Crystal, Space group, Case, Functional, Ionization potential [eV]
BiSbS₃, "Pnma, orthorhombic", "(102) slab, from the bulk band edges", ML-r2SCAN+rVV10, 5.79
AlLaO₄, "P2₁/c, monoclinic", "(100) slab, from the bulk band edges", ML-r2SCAN+U, 5.80
CaSO₄, "Cmcm, orthorhombic", "(010) slab, from the bulk band edges", ML-hybrid DFT (HSE06), 8.67
Li8Mo3WO16, P-1, "(010) surface, from the bulk band edges", ML-DFT (r2SCAN), 7.25